Approximate values from a learned model (not simulated directly):

[ML-DFT (r2SCAN)] Hf3Ga on amorphous ZrO2 with 4.5 O/nm² between them (remark: a learned potential made the glass; this method failed a lab check): effective work function = 3.61 eV
[ML-DFT (r2SCAN)] Mg3Ca/a-HfSiO4 interface, interfacial oxygen 2 nm⁻² (remark: a learned potential made the glass; this method failed a lab check): effective work function = 3.68 eV
[ML-DFT (r2SCAN)] Pt3V on amorphous SiO2 (remark: a learned potential made the glass; this method failed a lab check): effective work function = 4.86 eV
[ML-DFT (r2SCAN)] crystalline Ca3HfC4 on amorphous Al2O3 (remark: a learned potential made the glass; this method failed a lab check): effective work function = 3.31 eV
[ML-DFT (r2SCAN)] crystalline Os3Ni/a-HfO2 interface, interfacial oxygen 7 nm⁻² (remark: a learned potential made the glass; this method failed a lab check): effective work function = 5.51 eV
[ML-DFT (r2SCAN)] Au3Zn/a-ZrO2 interface (remark: a learned potential made the glass; this method failed a lab check): effective work function = 4.37 eV
[ML-DFT (r2SCAN)] CrY/a-SiO2 interface (remark: a learned potential made the glass; this method failed a lab check): effective work function = 3.19 eV
[ML-DFT (r2SCAN)] crystalline Ir3Zr/a-HfO2 interface (remark: a learned potential made the glass; this method failed a lab check): effective work function = 4.41 eV